Calculated results with some random noise added

Calculations on a nearest-neighbor pair of W substituting for Hf and substitutional La on the Zr sublattice in HfZrO4 (Pc) (an ordered alloy) with approximate HSE06 yield a -1/-2 thermodynamic level below the CBM of 0.56 eV.
With approximate HSE06, we obtain for a complex of C substituting for O and a single Ta atom replacing Hf at nearest-neighbour separation in monoclinic HfO2 (P21/c) (remark: C_O–Ta_Hf(+7) may not be converged; the host may rearrange around C_O–Ta_Hf(+5); C_O–Ta_Hf(+5) may not be converged) a charge transition level (+7/+5) below the conduction band minimum of 3.9 eV.
Calculations on the N_S-V_S pair in tungstenite (WS2) (P63/mmc) with approximate HSE06 yield a E_C − ε(0/-1) of 1.11 eV.
With approximate HSE06, we obtain for a complex of In in place of one Ga atom and interstitial H in zinc-blende GaAs an energy of the +1/-1 transition below the conduction band bottom of 1.15 eV.
With approximate HSE06, we obtain for the 1NN complex of substitutional Ga on the Zr site with substitutional Sc on the Zr site in monoclinic ZrO2 (P21/c) (remark: the host may rearrange around Ga_Zr–Sc_Zr(0)) a transition level below conduction band (0/-2) of 3.75 eV.
With approximate HSE06, we obtain for a complex of Ga at a site normally held by Si and one B atom in place of a host Si atom at nearest-neighbour separation in c-Si a transition level below conduction band (0/-1) of 0.99 eV.
Calculations on a complex of Si on the La site and an O_i interstitial in hexagonal La2O3 with approximate HSE06 yield a transition level below conduction band (+1/-1) of 3.6 eV.
With approximate HSE06, we obtain for the nearest-neighbour pair of one Cl atom in place of a host O atom and one C atom in place of a host Al atom in α-Al2O3 (R-3c) (remark: C_Al–Cl_O(-3) has rearranged away from the named sites; C_Al–Cl_O(-4) can rearrange into a lower defect; C_Al–Cl_O(-4) has rearranged away from the named sites; C_Al–Cl_O(-4) may not be converged; C_Al–Cl_O can rearrange into a lower defect) a charge transition level (-3/-4) below the conduction band minimum of 1.7 eV.
Calculations on the nearest-neighbour pair of Hf on the Ga sublattice and a vacant O site in β-Ga2O3 with approximate HSE06 (remark: at or just beyond a band edge in HSE06) yield an energy of the +1/0 transition below the conduction band bottom of -0.1 eV.
With approximate HSE06, we obtain for the O_N-P_Si complex in β-Si3N4 a transition level below conduction band (0/-2) of 1.58 eV.
With approximate HSE06, we obtain for Zr on the Y site beside F on the O site in cubic Y2O3 (Ia-3) a +1/0 level below the conduction band minimum of 0.98 eV.
With approximate HSE06, we obtain for a vacant O site in hexagonal GeO2 (remark: at or just beyond a band edge in HSE06) an energy of the 0/-1 transition below the conduction band bottom of -0.71 eV.
Calculations on a vacancy left by a missing Si atom next to As on the Si sublattice in zinc-blende SiGe (F-43m) (an ordered alloy) with approximate HSE06 (remark: As_Si–v_Si(+1) can rearrange into a lower defect; As_Si–v_Si(0) can rearrange into a lower defect) yield a +1/0 transition level relative to the CBM (downward) of 1.31 eV.